Estimated by a model fitted to DFT

At the ML-estimated r2SCAN+rVV10 level, Pnma TiSi(210) on Pnma LaBO3(101) (remark: this method failed a lab check: work of separation) shows an ideal work of separation (W_sep) of 1.1 J m⁻². At the ML-estimated r2SCAN+rVV10 level, Fm-3m AcH2(111) on Pm-3m LaAlO3(110) (remark: this method failed a lab check: work of separation) shows an ideal work of separation (W_sep) of 1.2 J m⁻². At the ML-estimated r2SCAN+rVV10 level, Cs2PtCl6(110) [Fm-3m] deposited on As2S3(010) [P2_1/c] shows an ideal work of separation (W_sep) of 0.2 J m⁻². At the ML-estimated r2SCAN+rVV10 level, TaB2(10-12) [P6/mmm] deposited on Ag2MoO4(110) [Fd-3m] (remark: this method failed a lab check: work of separation) shows an ideal work of separation (W_sep) of 2.8 J m⁻². According to ML-estimated r2SCAN+rVV10, CaAg(010) [Cmcm] deposited on BAs(110) [F-43m] (remark: this method failed a lab check: work of separation) has an ideal work of separation (W_sep) of 1.5 J m⁻². According to ML-estimated r2SCAN+rVV10, RuB2(110) [Pmmn] deposited on Ru2Si(001) [Pnma] has an ideal work of separation (W_sep) of 4.6 J m⁻². At the ML-estimated r2SCAN+rVV10 level, P-62m TaN(10-10) on Fd-3m MgAl2O4(111) (remark: this method failed a lab check: work of separation) shows an ideal work of separation (W_sep) of 3.9 J m⁻². At the ML-estimated r2SCAN+rVV10 level, ThNi2(10-10) [P6/mmm] deposited on Pd3B(001) [Pnma] shows an ideal work of separation (W_sep) of 3.4 J m⁻². At the ML-estimated r2SCAN+rVV10 level, AgScSe2(10-14) [P-3m1] deposited on Si(100) [Fd-3m] shows an ideal work of separation (W_sep) of 1.8 J m⁻². At the ML-estimated r2SCAN+rVV10 level, I41/amd Mo2N(001) on Pm-3m SrMnO3(100) (remark: this method failed a lab check: work of separation) shows an ideal work of separation (W_sep) of 3.3 J m⁻². According to ML-estimated r2SCAN+rVV10, P-4m2 HgCdTe2(001) [zincblende (100)] on Pa-3 MgSe2(100) has an ideal work of separation (W_sep) of 0.5 J m⁻². According to ML-estimated r2SCAN+rVV10, YF3(010) [Pnma] deposited on SiB3(010) [Imma] has an ideal work of separation (W_sep) of 0.6 J m⁻². According to ML-estimated r2SCAN+rVV10, the SiC(10−10) (4H type)/Au(111) interface (remark: this method failed its lab check) has a separation work of 2.5 J m⁻². According to ML-estimated r2SCAN+rVV10, LiAlSi(110) [F-43m] deposited on GeO2(110) [P4_2/mnm] has an ideal work of separation (W_sep) of 1.3 J m⁻². According to ML-estimated r2SCAN+rVV10, the M′-fergusonite-structured YTaO4(−111)/Ir(001) interface (remark: this method failed a lab check: a work of adhesion's change between two substrates) has a separation work of 1.4 J m⁻². According to ML-estimated r2SCAN+rVV10, YAlO3(100) [Pnma] deposited on ScAlO3(001) [Pnma] has an ideal work of separation (W_sep) of 3.5 J m⁻². At the ML-estimated r2SCAN+rVV10 level, SrTiO3(110) [Pm-3m] deposited on ZrMo2O8(001) [C2/c] shows an ideal work of separation (W_sep) of 1.3 J m⁻². According to ML-estimated r2SCAN+rVV10, AlNbO4(001) [C2/m] deposited on CuGaS2(101) [I-42d] has an ideal work of separation (W_sep) of 0.4 J m⁻². According to ML-estimated r2SCAN+rVV10, Ca3PN(110) [Pm-3m] deposited on InS(010) [Pnnm] has an ideal work of separation (W_sep) of 1 J m⁻². At the ML-estimated r2SCAN+rVV10 level, P63/mmc Ti2AlN(0001) on Cccm SrGa2Te4(010) (remark: this method failed a lab check: work of separation) shows an ideal work of separation (W_sep) of 1.8 J m⁻². At the ML-estimated r2SCAN+rVV10 level, Mn2Au(001) [I4/mmm] deposited on LaSn3(100) [Pm-3m] shows an ideal work of separation (W_sep) of 2.8 J m⁻². At the ML-estimated r2SCAN+rVV10 level, V3B4(001) [Immm] deposited on Ba2BiSbO6(10-14) [R-3] (remark: this method failed a lab check: work of separation) shows an ideal work of separation (W_sep) of 2.9 J m⁻². According to ML-estimated r2SCAN+rVV10, YBO3(100) [Cmcm] deposited on HgCdTe2(112) [P-4m2] [zincblende (110)] has an ideal work of separation (W_sep) of 0.7 J m⁻². According to ML-estimated r2SCAN+rVV10, Mo(110) [Im-3m] deposited on HfTe5(010) [Cmcm] has an ideal work of separation (W_sep) of 1.7 J m⁻².